* FeCoIrRh (Pmmm): ML-DFT (r2SCAN) imaginary part of the relative permittivity at 633 nm 39.0
* La₆Zn₅CrFeGe₂Sb (No. 99): ML-DFT (r2SCAN) magnetic energy difference ΔE = E_other − E_FM (lowest-energy other order) -28 meV per magnetic atom
* MgV₂Se₃ (No. 187): ML-r²SCAN+rVV10 v_t 3.01 km/s
* CaPt₂P₂ (No. 139): ML-DFT (r2SCAN) F_vib including zero-point energy at 1000 K -409 meV atom⁻¹